Surrogate-model predictions for materials that may not exist (not calculations).

With ML-DFT-r2SCAN, we obtain for largely disordered ReTl/a-HfO2 (remark: a learned potential made the glass; this method failed a lab check) an effective work function of 4.07 eV.